Rough figures, taken from calculations and perturbed at random.

Q: What is the approximate HSE06 (VASP, unrelaxed, k points: 2, spin orbit: False) segregation energy from the bulk for antimony incorporated in the film on the silicon site surrounded by 1 titanium and 3 silicon atoms (site 1) in sample 10 of silicon contacted with amorphous Ti0.50Si0.50? A: -0.9 eV.
Q: What is the approximate HSE06+SOC segregation energy from the bulk for Si-site B at the junction of amorphous Zr0.50Si0.50 with Si (sample no. 3, layer 1, site no. 2, local environment: 1 Zr, 3 Si)? A: about -0.5 eV.
Result for Si-site S at the junction of amorphous Co0.50Si0.50 with Si (sample no. 2, layer 2, site no. 4, local environment: 1 Co, 4 Si), approximate HSE06+SOC level, segregation energy from the bulk: about -1.91 eV.
Turning to In for Si in plane 4 (site 2, with 4 Si as neighbours) at a contact of amorphous Ti0.50Si0.50 on Si, sample 3, the approximate HSE06+SOC segregation energy from the bulk amounts to about -0.97 eV.
For Sn substituting for Si in the film (site 10, 4 Ti and 3 Si neighbors) of the amorphous Ti0.50Si0.50/Si contact (wide sample 10), the segregation energy from the bulk expected from approximate HSE06+SOC is -0.47 eV.
